formula; space group; functional; result
SrMn₂Ti₃(PO₄)₆; R3; ML-r2SCAN+U; estimated band gap 1.3 eV
Ca₅Ga; P4/mmm; ML-r2SCAN; bulk modulus 22 GPa
YBi₂Pd₃Pt₃; R3̄m; ML-r2SCAN; plasma frequency 4.2 eV
Sr₂ZrTiO₆; P2₁/c; ML-r2SCAN; shear modulus 95 GPa